The (001) surface plane of Sc₂Ag₃ [P4/nmm] was studied in ML-r2SCAN+rVV10, where its work function equals 4.28 eV. Within ML-DFT (r2SCAN), the (118) surface plane of Mg₂In₄Ge₃ [I4/mmm] is found to have a work function of 4.01 eV. The (0001) surface plane of Pt₂Au₂Hg [R-3m] was studied in ML-DFT (r2SCAN), where its work function equals 4.95 eV. The (011) surface plane of Ca₂Pt₂Zn [Immm] was studied in ML-DFT (r2SCAN), where its work function equals 3.16 eV.